ML-r2SCAN predicts that (Al2O3)0.275(TeO2)0.473(Y2O3)0.153(Ta2O5)0.099 glass (remark: a learned potential made the glass) has a predicted band gap including tail states of 3.22 eV. ML-r2SCAN+rVV10 with HSE06 band edges gives Ru(0001) on YOF(0001) (rhombohedral oxyfluoride structure) an electron injection barrier of 3.09 eV. ML-r2SCAN+U gives CaCr2Se4S12 (P2/m) an effective mass of electrons of 2.17 m₀. ML-r2SCAN+rVV10 gives the (100) surface of BeSiS3 (P4_2/mnm) an E_vac − E_VBM of 6.64 eV. ML-r2SCAN predicts that TeO2–HfO2 glass (68 mol% TeO2, 32 mol% HfO2) (remark: a learned potential made the glass) has a DC dielectric constant of 17.3. ML-r2SCAN+rVV10 gives BeSe(110) with a CsPbCl3(110) overlayer (remark: this method failed a lab check) a work of separation (WoS) of 0.39 J m-2. ML-r2SCAN gives ScB12 on 3C-SiC(001) an interfacial energy γ of 1.97 J m-2. an ML model of the study of adsorption in HSE06 (starting from r2SCAN+rVV10's structures) predicts that the (001) surface of Ag9Au2Gd (I4_1/amd) has a DFT-HSE06 adsorption energy of atomic oxygen of 0.30 eV.